ML-r2SCAN+U+rVV10 gives TlCuMnBr5 in C2/c an intraband plasma frequency of 0.96 eV. ML-r2SCAN meta-GGA gives the (103) surface of RuAg2 in P4/nmm a WF of 4.51 eV. ML-r2SCAN+rVV10 gives HgGa2Te3Se in P1 an elastic shear modulus of 18.6 GPa. ML-RPBE gives the (001) surface of Li3CrV2Se6 in Pm a hydrogen adsorption energy calculated with the RPBE functional of 0.37 eV.